# A fitted model's guesses (not calculations)

## Nb6SeAs (Pm-3, cubic)
ML-r²SCAN results
E_form: -0.42 eV/atom

## IrAuPtSc2Sb (Pmm2, orthorhombic)
ML-HSE results
E_form: -0.99 eV/atom

## Ru2Sr3 (R-3, rhombohedral)
ML-r²SCAN results
E_form: 0.10 eV/atom

## Sr2ZnF7 (C2/c)
ML-r²SCAN results
E_form: -3.24 eV/atom